ML estimates for known or invented materials

| Crystal | Symmetry | Case | Theory | Lattice thermal conductivity [W/(m K)] |
|---|---|---|---|---|
| TiOF | Pmmn | at 300 K | ML-r2SCAN+U+rVV10 | 13.8 |